Rough figures, taken from calculations and perturbed at random.

With approximate PBE0, the acceptor level (0/-) above E_v for a C–Mg defect pair (C_N–Mg_Si) in beta-Si3N4 (remark: C_N–Mg_Si can rearrange into a lower defect) is 1.57 eV.
With exchange and correlation described by approximate DFT (r2SCAN), the interface segregation energy with respect to a bulk-like site in GaAs for Zn substituting for Al or Ga at the AlAs/GaAs(001) interface (0.78×10¹⁴ per cm²) is about 0.09 eV.
Note on a vacancy–vacancy defect pair (V_O–V_O) in cubic Sc2O3: binding energy for neutral defects (positive = bound) with approximate hybrid DFT (HSE06) is -0.1 eV.
At the approximate DFT (r2SCAN) level, the highest saddle-point energy for solute jumps for diffusion of Ti-site Si via Ti vacancies in anatase TiO2 (charge state -4) is 1.50 eV.
The value we adopt for the approximate DFT (r2SCAN) interface segregation energy with respect to a bulk-like site in GaN of As replacing N at the interface between In0.25Ga0.75N and the GaN(0001) substrate (0.71×10¹⁴ per cm²) is -0.51 eV.
The predicted electron injection barrier shift for Ga for Si in plane 3 (site 3, with 4 Si as neighbours) at a contact of amorphous Ti0.50(Si,Ge)0.50 on Si0.5Ge0.5, wide sample 6, using approximate r2SCAN (Ansatz, unrelaxed), is about 0.29 eV.
With approximate hybrid DFT (HSE06), the binding energy for neutral defects (positive = bound) for a Sn–O defect pair (Sn_Si–O_i) in Si-I is 0.0 eV.
The approximate PBE0 prediction for the binding energy for P_Si^{-} + P_Si^{-} → (P_Si-P_Si)^{2-} (positive = bound) of a P–P defect pair (P_Si–P_Si) in sinoite (Si2N2O) is 0.56 eV.
Turning to diffusion of Ge-site Nb via Ge vacancies in rutile GeO2 (charge state -3), the approximate hybrid DFT (HSE06) migration barrier E_m in the [0 0 1] direction amounts to 4.61 eV.
System: S migration by the vacancy mechanism in In2O3 (Ia-3, bixbyite, on O's site, paired with a vacancy of O, charge +2); functional: approximate DFT (r2SCAN); highest saddle-point energy for solute jumps: about 2.67 eV.
